Formula & Method & Remark & Elastic modulus (E) [GPa] \\
\hline
glassy Mg$_{42.5}$Al$_{6.7}$Sr$_{2.6}$O$_{34.2}$N$_{14}$ & ML-r2SCAN+rVV10 & a learned potential made the glass & 120 \\
glassy Sn$_{26.7}$Ga$_{8}$O$_{65.3}$ & ML-r2SCAN+rVV10 & a learned potential made the glass & 131 \\